Surrogate-model predictions

Formula & Space group & Case & Functional & Result \\
\hline
HfO2 & Pca21 & I on O's site next to interstitial Na & estimated HSE06 hybrid DFT & complex binding energy for neutral defects (positive = bound) 1.28 eV \\
2H-WS2 & - & Se_S–K_i center & ML-estimated HSE06 hybrid DFT & complex binding energy for Fermi energy at mid-gap (positive = bound) -0.05 eV \\